Estimates, from a fitted model

For each compound: ML-estimated band gap [eV]; ML-estimated total thermal conductivity [W/(m K)]
Ge0.3Te0.2Pb0.8Se0.7 is 0.49 0.461
Pb0.95Sn0.05O2 (P4_2/mnm) is 1.59 11.8
CuNbCs2O4 is 3.14 0.97
ZrS6Br6 is 2.27 0.97
B3S2BrO11 is 5.36 4.52
K2Al2Sb2Te7 is 1.21 0.60
CsLu0.98Mo2O8Y0.02 is 3.90 2.18
AlLiS2 is 4.84 10.4
Sn5Na4Ba2TeS12 is 2.32 0.62
K0.3Cs0.7Br is 6.88 0.78
Sr0.97Ca0.03B6 (Pm-3m) is 1.40 24.2
ZnAl1.85Ga0.15O4 is 6.23 9.2
Ge0.01Pb0.99O is 2.26 2.41
NiGe0.1Bi0.9O3 is 1.51 2.65
Sn17Cd12B8O58 is 3.52 3.83
Hf2TeN2 is 1.75 6.9
AgEuSmSe3 is 1.69 0.98
NiPN2 is 2.05 22.1
NiP2O6 is 5.00 5.8
KGe0.7Sn0.3Sb is 0.61 1.23
Nb2SiAg8B2S14 is 1.89 0.397
Sr3Sb0.92Ru0.08BO3 is 2.40 2.09
GaGeS3 is 2.59 2.54
Ag3Se0.3S0.7Br is 1.01 0.248